All results below come from a machine-learned surrogate that estimates what the named method would give; none is a calculation or measurement. Some random noise has been added.

Using ML-predicted r2SCAN, we find that the interfacial segregation energy (energy at the preferred interface site, taking the semiconductor interior as zero) for substitutional Zn on the Ge site located at the Ge(100)/NiGa boundary (remark: an idealized interface) is -0.3 eV.
ML-predicted HSE06 cumulative binding energy for the vacancy-centred SbMg2V cluster in diamond-cubic Ge (Fd-3m) (remark: all defects neutral): 4.27 eV.
The ML-predicted r2SCAN data give the segregation energy for B occupying one Si site in the interfacial region of Er5Si3 (Mn5Si3 type)/Si(100) (remark: an idealized interface) as about -0.8 eV.
With exchange and correlation described by ML-predicted r2SCAN, the relaxed work of adhesion for Na(110)/B-terminated rhombohedral MoB2-structured MoB2(0001) with 7.1 atoms of C per square nanometre between film and substrate (remark: not checked against measurements) is about 1.7 J m-2.
The relaxed separation work for the Zn(0001)/rhombohedral trifluoride-structured AlF3(11-20) junction incorporating Cl at an areal density of 5.1 nm^-2 (remark: this method failed a lab check: a work of adhesion's change between two substrates), according to ML-predicted r2SCAN+rVV10, is 0.3 J m-2.
The value we adopt for the ML-predicted r2SCAN interface segregation energy (referenced to the dopant inside the semiconductor, negative if the best interface site attracts it) of one Ga atom in place of a host Si atom at the interface of a-Al2O3 on Si(100) (remark: an idealized interface; a learned potential made the glass) is -0.09 eV.
We consider the Cu(111)/rock salt-structured TiN(001) interface after the addition of 7.0 atoms/nm² of O (remark: not checked against measurements), for which the ML-predicted r2SCAN relaxed separation work is 1.5 J m-2.
The ML-predicted HSE06 value of the binding energy (positive if they attract) (between neutral defects) for the complex formed by the S self-interstitial and As on the S site in cubic ZnS is 1.0 eV.
The relaxed separation work (lower of the values for leaving the impurity on the film or on the substrate) obtained with ML-predicted r2SCAN for a layer of Re(0001) on a substrate of Si3N4(0001) (β-silicon nitride type) with Si impurities at 1.0e15 cm⁻² sandwiched between them (remark: not checked against measurements) is about 2.8 J m-2.
When a vacancy–Y defect pair (V_Si–Y_Si) in zincblende Si₀.₅Ge₀.₅ (long-range-ordered alloy) is treated with ML-predicted HSE06, the binding energy (positive if they attract) (between neutral defects) is 3.16 eV.
In the case of the Zn_W-V_S complex in tungstenite (WS2) (P63/mmc), the binding energy E_b (isolated defects minus complex) for neutral pair from neutral constituents from ML-predicted HSE06 is 1.1 eV.
The ML-predicted r2SCAN functional places the interfacial work of separation for the interface between Sn(100) and tugarinovite-structured MoO2(-101) containing 7.4 atoms/nm² of S (remark: not checked against measurements) at 0.31 J m-2.
For Bi occupying one Si site at the buried interface of Ir-covered Si(100) (remark: an idealized interface), we find the ML-predicted r2SCAN interface segregation energy (lowest-energy interface site minus semiconductor bulk site) to be about -1.4 eV.
Property: film-substrate work of separation (including relaxation, with the impurity remaining on the surface where it is more stable); system: the Ag(111)/rock salt-structured SrO(001) interface with 12.1 Si atoms per square nanometre (remark: this method failed a lab check: a work of adhesion's change between two substrates); ML-predicted r2SCAN+rVV10 value: about 0.9 J m-2.
Within ML-predicted HSE06, the binding energy (positive if they attract) (between neutral defects) for a Co–Nb defect pair (Co$_{Ti}$–Nb$_{Ti}$) in rutile (TiO$_2$) comes to about 3.2 eV.
The binding energy E$_b$ (neutral defects, positive means attraction) obtained with ML-predicted HSE06 for the Y$_\text{Ge}$-Hf$_\text{Ge}$ associate in germanium is 2.1 eV.
The predicted dopant segregation energy (best interface site relative to the semiconductor interior, negative if the interface is preferred) for a substitutional Zn atom at the plane of contact between Pt3Si and Ge(100) (remark: an idealized interface), using ML-predicted r2SCAN, is about -0.87 eV.
